Estimates, from a fitted model

For each compound: ML-estimated characteristic Debye temperature [K]; ML-estimated thermal conductivity [W/(m K)]; ML-estimated Vickers hardness [GPa]; ML-estimated melting temperature T_m [K]
Y₀.₈₅Ir₃.₉Pd₀.₁As₁₂ is 319, 4.12, 9, 1598
SnCaSb₂ is 202, 9.6, 1.8, 946
WB0.94Ga0.06 is 518, 32.5, 27, 2737
W₇Ta is 367, 117, 6.2, 3418
Cd₃Mn₄Eu₆Sr₂P₁₀ is 265, 1.98, 4.2, 1473
Ca₃Si₂Sb₄ is 250, 2.51, 3.1, 1321
Ga0.5In0.5 is 159, 67, 0.56, 345
V₀.₆Ta₀.₄ is 283, 15.6, 4.5, 2265
MgPdLu is 206, 20.4, 4.4, 1293
Fe₂Be₃Ge₆O₁₈ is 528, 5.8, 9, 1495
CsC6 is 446, 41.7, 13, 1972
Ti₂AlC₀.₉₄N₀.₀₆ is 715, 37.8, 5.2, 2261
Cd₂Cs₆Si₉P₉As₂ is 243, 1.49, 4.0, 1213
Pd₂Cu₄O is 272, 42.3, 3.3, 1259
Mo₂NaHSe₃S₂ is 233, 2.27, 2.5, 959
Pt₀.₃₅Ag₀.₆₅ is 259, 194, 2.2, 1487
Ga₂S₅ is 271, 2.31, 2.3, 965
Li0.88Nb3N3.7O0.3 is 503, 18.8, 18, 2327
Te₀.₇₈Sc₀.₂₂ is 185, 14.0, 1.3, 1240
Bi₀.₁₈Na₀.₈₂Ti₀.₃Zr₀.₇O₃ is 485, 1.57, 6.1, 1598
YPd2B2 is 319, 20.5, 9, 1732
Pd₅Al₂Ga is 314, 26.3, 5.7, 1475
Sr3Ge16Ir4 is 253, 5.5, 5.8, 1252
cubic Nb₀.₈RhGe₀.₂As₀.₈ (F4̄3m) is 295, 3.26, 7.5, 1690
Ga₇Ce₄ is 279, 7.0, 3.9, 1658
Mg₆Na₂S₁₀ is 365, 2.00, 2.0, 1143
DyRhSn₂ is 240, 15.3, 3.1, 1647
Zr₃SiC₂ is 595, 27.8, 5.5, 2744
cubic Ti₀.₉₆V₀.₀₄ (Im3̄m) is 330, 14.8, 2.0, 1714
NbNi2Te is 216, 9.7, 3.6, 1473
monoclinic Si₀.₂Ni₀.₈F₂ (P2₁/c) is 463, 3.41, 4.3, 1209
PPdRh₂ is 294, 21.3, 4.9, 1563